Within ML-r²SCAN with HSE06 band edges, As at the S position in orthorhombic lanthanum disulfide (remark: further charges may be stable) is found to have a (+/0) defect level above the top of the valence band of 0.29 eV. Within ML-r²SCAN with HSE06 band edges, a Ge vacancy in Ca2Mg2GeSi (P4mm) (remark: further charges may be stable) is found to have a (+/0) defect level above the top of the valence band of 0.45 eV. Within ML-r²SCAN with HSE06 band edges, C on Al's site in Al4C3 (R-3m) (remark: further charges may be stable) is found to have a (+/0) defect level above the top of the valence band of 1.95 eV. Cr on In's site in AgIn2PSe2 (I-4m2) was studied in ML-HSE06 (remark: further charges may be stable), where its (+/0) defect level above the top of the valence band equals 0.01 eV. Na on K's site in Rb3KIn2I6 (C2/m) was studied in ML-DD-RSH-CAM (remark: further charges may be stable), where its (+/0) defect level above the top of the valence band equals 0.86 eV. Cl at the O position in Ba2Zr3O8 (C2/m) was studied in ML-r²SCAN with HSE06 band edges (remark: further charges may be stable), where its (+/0) defect level above the top of the valence band equals 4.75 eV. Within ML-r²SCAN with HSE06 band edges, C on the Pr site in ScPr3C3 (P63/mmc) (remark: further charges may be stable; 4f levels left out) is found to have a (+/0) defect level above the top of the valence band of 0.62 eV. A native Cu interstitial in copper thiophosphate (I-42m) was studied in ML-r²SCAN with HSE06 band edges (remark: further charges may be stable), where its (+/0) defect level above the top of the valence band equals 1.53 eV. Interstitial Mo in ZnMoO4 (C2/m) was studied in ML-HSE06 (remark: further charges may be stable), where its (+/0) defect level above the top of the valence band equals 3.88 eV. Se on Mg's site in MgSe (P63mc) was studied in ML-DD-RSH-CAM (remark: further charges may be stable), where its (+/0) defect level above the top of the valence band equals 1.42 eV. Within ML-DD-RSH-CAM, Ru at the Nb position in aluminum niobate (C2/m) (remark: further charges may be stable) is found to have a (+/0) defect level above the top of the valence band of 2.10 eV. Cr at the Al position in Al5As3S3 (Pmm2) was studied in ML-r²SCAN with HSE06 band edges (remark: further charges may be stable), where its (+/0) defect level above the top of the valence band equals 0.47 eV. F on O's site in SrCa(SO4)2 (P-3m1) was studied in ML-HSE06 (remark: further charges may be stable), where its (+/0) defect level above the top of the valence band equals 3.36 eV. Within ML-HSE06, Mo at the As position in Ba3(BO3)As (P63/mmc) (remark: further charges may be stable) is found to have a (+/0) defect level above the top of the valence band of 1.06 eV. Within ML-r²SCAN with HSE06 band edges, vanadium at the Ir position in Pb2IrF8 (C2/m) (remark: further charges may be stable) is found to have a (+/0) defect level above the top of the valence band of 1.29 eV. Within ML-r²SCAN+rVV10 with HSE06 band edges, Si at the Al position in Ca3AlP3 (Cmce) (remark: further charges may be stable) is found to have a (+/0) defect level above the top of the valence band of 1.76 eV. An O vacancy in strontium orthotitanate (Pnma) was studied in ML-r²SCAN with HSE06 band edges (remark: further charges may be stable), where its (+/0) defect level above the top of the valence band equals 3.75 eV. Within ML-r²SCAN with HSE06 band edges, Ti at the Al position in Al17O21N3 (P1) (remark: further charges may be stable) is found to have a (+/0) defect level above the top of the valence band of 3.31 eV. Within ML-r²SCAN with HSE06 band edges, H on the Nb site in Lu2NbHRuO8 (P1) (remark: further charges may be stable) is found to have a (+/0) defect level above the top of the valence band of 0.70 eV. Be on O's site in HfO2 (Pnma) was studied in ML-r²SCAN with HSE06 band edges (remark: further charges may be stable), where its (+/0) defect level above the top of the valence band equals 3.88 eV. Interstitial Li in MgZrN2 (I41/amd) was studied in ML-DD-RSH-CAM (remark: further charges may be stable), where its (+/0) defect level above the top of the valence band equals 1.74 eV. Pt at the Zn position in zinc tin phosphide (I-42d) was studied in ML-r²SCAN with HSE06 band edges (remark: further charges may be stable), where its (+/0) defect level above the top of the valence band equals 0.38 eV. Within ML-HSE06, Te vacancy in RaRuTeO6 (P312) (remark: further charges may be stable) is found to have a (+/0) defect level above the top of the valence band of 0.73 eV. P at the S position in B3 magnesium sulfide was studied in ML-r²SCAN with HSE06 band edges (remark: further charges may be stable), where its (+/0) defect level above the top of the valence band equals 1.26 eV.